Learned estimates of DFT results for known or invented materials

Within ML-r2SCAN, Ge0.91Al0.09OxNy glass (N/(N+O) = 0.14) (remark: a learned potential made the glass) is found to have an energy of formation of -1.93 eV per atom.

Within ML-r2SCAN, MgO/In2O3-doped SiO2 glass (19.9 mol% MgO and 4.7 mol% In2O3) (remark: a learned potential made the glass) is found to have an energy of formation of -2.83 eV per atom.

Within ML-r2SCAN, Al2O3/Y2O3/SrO-doped SiO2 glass (15.5 mol% Al2O3, 3.6 mol% Y2O3 and 3.6 mol% SrO) (remark: a learned potential made the glass) is found to have an energy of formation of -3.03 eV per atom.

As9Ge10Se67Si14 glass was studied in ML-r²SCAN+D3 (remark: a learned potential made the glass), where its energy of formation equals -0.22 eV per atom.

As34Ga12Se44Te10 glass was studied in ML-r²SCAN+D3 (remark: a learned potential made the glass), where its energy of formation equals -0.14 eV per atom.

As23Ge28Se42Te7 glass was studied in ML-r²SCAN+D3 (remark: a learned potential made the glass), where its energy of formation equals -0.06 eV per atom.

As10Ga15Ge13Se36Te26 glass was studied in ML-r²SCAN+D3 (remark: a learned potential made the glass), where its energy of formation equals -0.19 eV per atom.

amorphous Si13Ga5Se82 was studied in ML-r²SCAN+D3 (remark: a learned potential made the glass), where its energy of formation equals -0.17 eV per atom.

Se79Si21 glass was studied in ML-r²SCAN+D3 (remark: a learned potential made the glass), where its energy of formation equals -0.22 eV per atom.

Within ML-r²SCAN+D3, amorphous Si36Se64 (remark: a learned potential made the glass) is found to have an energy of formation of -0.38 eV per atom.

Ga15Ge21S50Te14 glass was studied in ML-r²SCAN+D3 (remark: a learned potential made the glass), where its energy of formation equals -0.35 eV per atom.

Within ML-r²SCAN+D3, Ge27Sb12Te61 glass (remark: a learned potential made the glass) is found to have an energy of formation of 0.03 eV per atom.

SiO2-TiO2-Ta2O5-Y2O3 glass (32.9 mol% TiO2, 11.2 mol% Ta2O5 and 6.5 mol% Y2O3, balance SiO2) was studied in ML-r2SCAN (remark: a learned potential made the glass), where its energy of formation equals -3.03 eV per atom.

Se13Si9Te78 glass was studied in ML-r²SCAN+D3 (remark: a learned potential made the glass), where its energy of formation equals 0.06 eV per atom.

amorphous Ge12Al16Te45Se27 was studied in ML-r²SCAN+D3 (remark: a learned potential made the glass), where its energy of formation equals -0.23 eV per atom.

La0.44Si0.44Ta0.12OxNy glass (N/(N+O) = 0.1) was studied in ML-r2SCAN (remark: a learned potential made the glass), where its energy of formation equals -3.13 eV per atom.

Within ML-r²SCAN+D3, As15Ge26Se49Si10 glass (remark: a learned potential made the glass) is found to have an energy of formation of -0.15 eV per atom.

Within ML-r²SCAN+D3, amorphous Ge22Se56Te22 (remark: a learned potential made the glass) is found to have an energy of formation of -0.09 eV per atom.

Within ML-r2SCAN, MgO-SiO2-Sc2O3 glass (30.8 mol% SiO2 and 9.9 mol% Sc2O3, balance MgO) (remark: a learned potential made the glass) is found to have an energy of formation of -3.07 eV per atom.

Within ML-r²SCAN+D3, As27Ge30Se12Te31 glass (remark: a learned potential made the glass) is found to have an energy of formation of 0.05 eV per atom.

Ge22S67Se11 glass was studied in ML-r²SCAN+D3 (remark: a learned potential made the glass), where its energy of formation equals -0.14 eV per atom.

amorphous Ti43La34Ge23 oxide was studied in ML-r2SCAN (remark: a learned potential made the glass), where its energy of formation equals -3.05 eV per atom.

Y2O3-Al2O3-SiO2 glass (27.6 mol% SiO2 and 19 mol% Al2O3, balance Y2O3) was studied in ML-r2SCAN (remark: a learned potential made the glass), where its energy of formation equals -3.47 eV per atom.

amorphous Ge41Si11Se48 was studied in ML-r²SCAN+D3 (remark: a learned potential made the glass), where its energy of formation equals -0.13 eV per atom.